Estimated by a model fitted to DFT

| Compound | Symmetry | Case | Method | Remark | Result |
|---|---|---|---|---|---|
| 4H-SiC | P63mc | C_i-Ni_i complex | ML-predicted HSE06 | - | binding energy for C_i(+1) + Ni_i(0) → C_i–Ni_i(+1) 1.39 eV |
| monoclinic ZrO2 | - | complex of a single Sr atom replacing Zr and Ta on the Zr sublattice at nearest-neighbour separation | ML-HSE06 | shallow levels aren't counted | ε(+2/+1) above the valence band maximum 0.43 eV |
| monoclinic HfO2 | - | substitutional Ta on the Hf site adjacent to Cu at an interstitial site | estimated HSE06 | - | binding energy (positive if they attract) (Fermi level at mid-gap) -0.05 eV |
| hafnon, HfSiO4 | - | first-neighbour pair formed by substitutional Be on the Hf site and a vacancy on the Hf sublattice | estimated HSE06 | shallow levels aren't counted | depth of the -1/-2 level below the CBM 5.43 eV |
| rhombohedral LaAlO3 | - | Hf-on-Al substitution with C at a site normally held by O as its nearest neighbour | ML-predicted HSE06 | shallow levels aren't counted | +3/+1 thermodynamic level (from VBM) 2.44 eV |
| α-Al2O3 | - | N_O-Sr_Al complex | ML-HSE06 | - | Fermi-level-dependent binding energy at the valence band's top 2.05 eV |
| wurtzite AlN | P63mc | nearest-neighbor pair of yttrium at an aluminum site and manganese substituting for aluminum | ML-HSE06 | shallow levels aren't counted | transition level above valence band (+2/+1) 0.66 eV |
| quartz (SiO2) | P3221 | nearest-neighbour configuration of the Mg_Si substitutional defect and Cd substituting for Si | estimated HSE06 | - | complex binding energy, Cd_Si(-1) + Mg_Si(-1) → Cd_Si–Mg_Si(-2) 1.11 eV |
| diamond cubic Si | Fd-3m | extra Ni atom between lattice sites as a nearest neighbour of a single F interstitial | surrogate HSE06 | - | binding energy (positive if they attract) (between neutral defects) 0.21 eV |
| rock-salt MgO | - | interstitial Lu atom with charge +3 | surrogate HSE06 | - | diffusion barrier 3.58 eV |